However they are worded, all statements below give machine-learned estimates of the named method's results, not calculations or measurements. Some random noise has been added.

For the dopant segregation energy of an interface between Eu and SiGe(001) containing C at a site normally held by Si (remark: an idealized interface), surrogate r2SCAN yields -1.5 eV.
What does surrogate HSE06 give for the pair dissociation energy (energy needed to split the neutral pair into isolated neutral defects) of the nearest-neighbour configuration of W on the Ge sublattice and substitutional Co on the Si site in SiGe, ordered as zinc blende (the real alloy is random)? 1.7 eV.
In the case of an extra C atom between lattice sites at the amorphous La0.8Si0.2O1.6/Si(001) interface (remark: an idealized interface; a learned potential made the glass), the segregation energy from surrogate r2SCAN is -2.5 eV.
For the first-neighbour pair formed by an interstitial Co atom and a single Cd atom replacing Si in SiGe (F-43m), surrogate HSE06 gives the binding energy (neutral pair relative to its separate neutral parts, positive if bound) as 1.7 eV.
For the Cl interstitial and interstitial Mo side by side in bulk 2H-MoS2, the surrogate HSE06 pair stabilization energy (energy saved by combining two neutral defects into a neutral complex) is 1.6 eV.
Based on surrogate r2SCAN, the interface segregation energy for one H atom in an interstitial position at the junction of Re (hcp) and Si(001) (remark: an idealized interface) is estimated at -1.9 eV.
Here the interface segregation energy (lowest-energy interface site minus semiconductor bulk site) for a single Ta interstitial at the Pt/Si(111) interface (remark: an idealized interface) is given by surrogate r2SCAN as -2.5 eV.
Surrogate HSE06 predicts the neutral-pair binding energy (positive when the pair is more stable than its separate neutral parts) for an extra B atom between lattice sites next to the Ag_La substitutional defect in rhombohedral LaAlO3 to be 6.20 eV.
The short answer is that the surrogate r2SCAN segregation energy (final minus initial energy as the dopant leaves the semiconductor interior for the best interface site) for a single Ga atom replacing Ge located at the Ge(110)/Rh boundary (remark: an idealized interface) is -0.2 eV.
The surrogate HSE06 binding energy (cost of moving the two defects far apart, all species neutral) for the first-neighbour pair formed by one Cu atom in an interstitial position and Mo occupying one Ga site in GaP is 0.82 eV.
Going by surrogate r2SCAN, the work of adhesion (energy per area to part the interface into relaxed surfaces, leaving the impurity where the energy is lower) for the Pd(111)-on-MoB(112) (α-MoB structure) interface carrying a sheet density of 8.7e14 Si atoms per cm² (remark: not checked against measurements) should be 2.05 J/m².
The surrogate r2SCAN number for the solute segregation energy (energy with the dopant at its preferred interface site less that with it in the semiconductor) of one Ge atom in place of a host Si atom at the interface of Si(110) with an overlayer of Ta3Au (remark: an idealized interface) is -0.08 eV.
